Estimates for ideal, clean interfaces

At the surrogate r2SCAN+rVV10 level, Th3N4(01-15) on AlP(110) shows an ideal work of separation of 1.4 J m⁻². According to surrogate r2SCAN+rVV10, Nb3Pt(111) on Cu(111) has an ideal work of separation of 3.5 J m⁻². According to surrogate r2SCAN+rVV10, LaPb3(111) on Y2C(0001) has an ideal work of separation of 2.1 J m⁻². At the surrogate r2SCAN+rVV10 level, P63/mcm Nb5N6(10-10) on P6/mmm ThIr5(10-10) shows an ideal work of separation of 3.6 J m⁻². At the surrogate r2SCAN+rVV10 level, TaN(10-10) (P-6m2) on Sr2Nb5O9(001) shows an ideal work of separation of 2 J m⁻². According to surrogate r2SCAN+rVV10, MoN(11-20) on TaO2(100) has an ideal work of separation of 2.6 J m⁻². According to surrogate r2SCAN+rVV10, ZrB12(100) on AlP(100) (remark: this method failed a lab check: work of separation) has an ideal work of separation of 2.1 J m⁻². According to surrogate r2SCAN+rVV10, I4/m Zr5Te4(100) on Pm-3n V3Ge(110) has an ideal work of separation of 2.3 J m⁻². According to surrogate r2SCAN+rVV10, Nb2AlC(0001) on Ir2Si(001) has an ideal work of separation of 5.6 J m⁻². According to surrogate r2SCAN+rVV10, MgWO4(010) on SrTe(100) has an ideal work of separation of 0.8 J m⁻². At the surrogate r2SCAN+rVV10 level, Pm-3m Ti3AlC(110) on I41/amd ThCl4(001) (remark: this method failed a lab check: work of separation) shows an ideal work of separation of 1.6 J m⁻². At the surrogate r2SCAN+rVV10 level, LaYO3(001) on cubic GeTe(100) shows an ideal work of separation of 1 J m⁻². At the surrogate r2SCAN+rVV10 level, Li(110) on Mo3B2(100) shows an ideal work of separation of 2.6 J m⁻². According to surrogate r2SCAN+rVV10, Ni3Se2(01-12) on Y2C3(110) has an ideal work of separation of 2.1 J m⁻². At the surrogate r2SCAN+rVV10 level, Pm-3m YMg(100) on Fm-3m Co2MnSi(211) shows an ideal work of separation of 3.4 J m⁻². At the surrogate r2SCAN+rVV10 level, TiW(110) [bcc (110)] on V5Si3(110) shows an ideal work of separation of 4.9 J m⁻².